According to ML-r²SCAN+rVV10, monoclinic C$_3$H$_7$Zr$_9$O (P2$_1$/c, #14) has a ρ of 6.3 g cm⁻³.

At the ML-DFT (r2SCAN) level, tetragonal Al$_5$RhRu (P4/mmm, #123) shows a resistivity–mean free path product (ρλ) of 11 ×10⁻¹⁶ Ω m².

At the ML-DFT (r2SCAN) level, tetragonal Zr2FePtBi2 (I-42d) (evaluated at temperature T = 300 K) shows a lattice thermal diffusivity (D$_{lat}$) of 3.8 mm²/s.

At the ML-DFT (r2SCAN) level, Sr2Ni4MgGe3 (P-4m2) shows a lowest plasma frequency ω$_p$ of 3.4 eV.